Surrogate-model predictions

Calculations on a single F atom replacing Si adjacent to B occupying one Si site in zinc-blende SiGe (an ordered alloy) with surrogate HSE06 yield a binding energy (positive if they attract) (between neutral defects) of 1.11 eV. Calculations on a nearest-neighbor pair of a rhenium atom occupying a gallium site and beryllium substituting for zinc in crystalline InGaZnO4, with Ga and Zn ordered in rows with estimated HSE06 yield a binding energy of the complex formed via Be_Zn(0) + Re_Ga(+3) → Be_Zn–Re_Ga(+3) of 0.21 eV. Calculations on the nearest-neighbour pair of B occupying one Hf site and the Cu interstitial in monoclinic HfO2 (P21/c) with ML-predicted HSE06 yield a pair binding energy for a Fermi level at mid-gap of 1.7 eV. Calculations on P(i) carrying total charge -1 in SiC (F-43m) (3C) with ML-estimated r2SCAN yield a migration barrier of 1.58 eV. Calculations on W occupying one Hf site in the first coordination shell of the C-on-Hf substitution in HfZrO4 (Pc) (an ordered alloy) with estimated HSE06 yield a binding energy (positive if they attract) (C_Hf(-2) + W_Hf(-1) → C_Hf–W_Hf(-3)) of 0.58 eV. With ML-HSE06, we obtain for Ti on Ga's site next to interstitial Cl in zinc-blende GaP (remark: shallow levels aren't counted) a +1/0 ionization level above the VBM of 0.85 eV. With ML-estimated HSE06, we obtain for S occupying one O site adjacent to substitutional La on the Ga site in beta-Ga2O3 (C2/m) (remark: shallow levels aren't counted) a +4/+2 level, VBM-referenced of 1.28 eV. With ML-predicted HSE06, we obtain for the nearest-neighbour configuration of Ca on the Al sublattice and interstitial F in α-Al2O3 a binding energy evaluated at mid-gap of 0.23 eV.